Rough figures, taken from calculations and perturbed at random.

If you need the energy relative to the main interface site (as an interstitial, in the interface) for Na as an interstitial at the interface of Ge on Si(111) (1.95×10¹⁴ per cm²), approximate HSE06 hybrid DFT gives about 0.00 eV.
The energy relative to the main interface site (in place of Ge, in the interior of Ge) for aluminum occupying the germanium site at the interface of GaAs grown on (110)-oriented germanium (2D concentration of 1.46×10¹⁴ atoms per cm²), according to approximate HSE06 hybrid DFT, is 0.23 eV.
If approximate r2SCAN meta-GGA is used for Zn in place of Ge or Si at the interface of Si0.5Ge0.5 on Si(110) (1.19×10¹⁴ per cm²) (remark: the alloy is an ordered stand-in), the resulting energy relative to the main interface site (in place of Ge, in the first atomic layer of Si0.5Ge0.5) is 0.2 eV.
Next is H as an interstitial at the interface of GaP on Si(001) (1.69×10¹⁴ per cm²), where approximate HSE06 hybrid DFT puts the energy relative to the main interface site (as an interstitial, in the interior of GaP) at about 0.30 eV.
The approximate r2SCAN meta-GGA data give the energy relative to the main interface site (in place of Ge, in the first atomic layer of Si0.25Ge0.75) for substitutional Tl on Ge or Si sites at the Ge/Si0.25Ge0.75(001) interface (2D concentration of 1.59×10¹⁴ atoms per cm²) (remark: the alloy is an ordered stand-in) as 0.14 eV.
The energy relative to the main interface site (in place of Si, in the interior of Si) for indium occupying Ge or Si lattice sites at the interface of Si0.5Ge0.5 on (111)-oriented silicon (2D concentration of 1.95×10¹⁴ atoms per cm²) (remark: the alloy is an ordered stand-in), according to approximate HSE06 hybrid DFT, is 0.3 eV.
For Ge on (110) Si with N substitution for either Ge or Si at the interface (2D concentration of 1.59×10¹⁴ atoms per cm²) (remark: another sort of site lies lower), we find the approximate HSE06 hybrid DFT energy relative to the main interface site (as an interstitial, in the interface) to be -0.28 eV.
Density functional theory with approximate r2SCAN meta-GGA puts the energy relative to the main interface site (in place of Si, in the sixth atomic layer of Si) for Ge on (001) Si with Bi substitution for either Ge or Si at the interface (2D concentration of 1.69×10¹⁴ atoms per cm²) at -0.02 eV.
When Al substituting for Ga or In at the In0.5Ga0.5As/InP(001) interface (2D concentration of 1.43×10¹⁴ atoms per cm²) is treated with approximate r2SCAN meta-GGA, the energy relative to the main interface site (in place of In, in the interior of In0.5Ga0.5As) is about 0.2 eV.
Next is indium occupying Ge or Si lattice sites at the interface of Si0.75Ge0.25 on (001)-oriented silicon (2D concentration of 1.69×10¹⁴ atoms per cm²) (remark: the alloy is an ordered stand-in), where approximate HSE06 hybrid DFT puts the energy relative to the main interface site (in place of Si, in the first atomic layer of Si0.75Ge0.25) at 0.06 eV.
System: Ge on (110) Si with In substitution for either Ge or Si at the interface (2D concentration of 1.59×10¹⁴ atoms per cm²); functional: approximate r2SCAN meta-GGA; energy relative to the main interface site (in place of Si, in the third atomic layer of Si): 0.3 eV.
The entry for Mg in place of Ge or Si at the interface of Si0.5Ge0.5 on Ge(001) (1.55×10¹⁴ per cm²) (remark: the alloy is an ordered stand-in) records the approximate HSE06 hybrid DFT energy relative to the main interface site (in place of Ge, in the interior of Ge) as about -0.05 eV.
At the approximate r2SCAN meta-GGA level, the energy relative to the main interface site (in place of Si, in the interior of Si) for bismuth occupying Ge or Si lattice sites at the interface of Si0.5Ge0.5 on (111)-oriented silicon (2D concentration of 1.95×10¹⁴ atoms per cm²) (remark: the alloy is an ordered stand-in) is 0.03 eV.
What does approximate r2SCAN meta-GGA give for the energy relative to the main interface site (in place of Ge, in the third atomic layer of Si0.75Ge0.25) of Sb in place of Ge or Si at the interface of Si on Si0.75Ge0.25(001) (1.66×10¹⁴ per cm²) (remark: the alloy is an ordered stand-in)? 0.03 eV.
The approximate HSE06 hybrid DFT value of the energy relative to the main interface site (as an interstitial, in the interior of Ge) for interstitial Cl at the Ge/Si(001) interface (2D concentration of 1.69×10¹⁴ atoms per cm²) (remark: another sort of site lies lower) is 0.88 eV.
Note on Fe in place of Al, Ga or In at the interface of In0.5Al0.5P on In0.5Ga0.5P(001) (1.55×10¹⁴ per cm²): energy relative to the main interface site (in place of Ga, in the fourth atomic layer of In0.5Ga0.5P) with approximate r2SCAN meta-GGA is about -0.1 eV.
With exchange and correlation described by approximate r2SCAN meta-GGA, the energy relative to the main interface site (in place of Si, in the third atomic layer of Si) for Mg in place of Ge or Si at the interface of Si0.5Ge0.5 on Si(111) (1.95×10¹⁴ per cm²) (remark: the alloy is an ordered stand-in) is about 0.5 eV.
The approximate HSE06 hybrid DFT prediction for the energy relative to the main interface site (in place of N, in the interior of Al0.25Ga0.75N) of oxygen substituted for nitrogen at the interface of Al0.25Ga0.75N grown on GaN(0001) (2D concentration of 2.85×10¹⁴ atoms per cm²) is about -0.02 eV.
